Machine-learning estimates for known or invented materials:

YMnAl (space group Imma)
functional: ML-DFT (r2SCAN)
absorption of a small sphere in water (700 to 1350 nm): 5.94 μm²/μm³

Ir₂GeIn (space group Fm-3m)
functional: ML-DFT (r2SCAN)
absorption of a small sphere in water (700 to 1350 nm): 6.07 μm²/μm³

Ca₈Au₂Ga (space group C2/m)
functional: ML-DFT (r2SCAN)
absorption of a small sphere in water (700 to 1350 nm): 6.18 μm²/μm³

La2Co18SnPt3 (space group R-3m)
functional: ML-DFT (r2SCAN)
absorption of a small sphere in water (700 to 1350 nm): 4.22 μm²/μm³